# Neural-network predictions (not first-principles results)

ML-r2SCAN+rVV10 run on Sn₂Ta₂O₅ (tin tantalum oxide) (No. 14) finished: net spin moment = 0.00 μ_B/atom
ML-r2SCAN+U run on Ba₂MoO₄ (barium molybdenum oxide) (No. 220) finished: net spin moment = 0.00 μ_B/atom